Within ML-r²SCAN + SOC, TlCN2 in P63mc is found to have a conduction spin splitting of 0.0 meV.
CaCu2Sb2O4Se2 in P-4m2 was studied in ML-r²SCAN+rVV10, where its colour CIELAB (L*) equals 44.9.
Within ML-r2SCAN, La2Mg4CoNi3P6 in P4/mmm, tetragonal is found to have a reflectance (550 nm) of 39.2 %.
Sc9TaAl24Mo2 intermetallic in I4/mmm, tetragonal was studied in ML-r2SCAN, where its interband ε2 (1 eV) equals 38.5.
MgMnSe(PO4)3 in P-1, triclinic was studied in ML-PBEsol+U, where its elastic constant (C33) equals 115 GPa.
Nb2HfSn intermetallic in Fm-3m, cubic was studied in ML-r2SCAN, where its mean phonon frequency equals 143 cm-1.
Within ML-r2SCAN, SrGe3Se4 in Pm is found to have a r2SCAN gap without the coupling of 0.74 eV.
Within ML-r²SCAN+rVV10, PdSi(111)/Ta3AlC2(0001) is found to have a contact potential of -0.33 eV.
C8H2Cl5N in P21/m was studied in ML-r²SCAN+rVV10, where its distance to the next valence band equals 0.003 eV.
Within ML-r2SCAN, V2Mn2C in P4/mmm is found to have an interband ε2 (1.5 eV) of 24.7.
Sr2Mg2CuP3 in P63/mmc was studied in ML-r2SCAN, where its universal anisotropy index equals 0.077.
LaSe(100)/cubic HfO2(111) was studied in ML-r²SCAN+rVV10, where its shortest distance across equals 2.40 Å.